Estimates for ideal, clean interfaces

I-42m V3S(110) on Fm-3m PtIn2(110) by ML-r2SCAN+rVV10 → interface separation energy 2.24 J/m2
Fm3̄m BaF₂(110)/I4̄2d CuAlSe₂(101) by ML-r2SCAN+rVV10 → interface separation energy 0.63 J/m2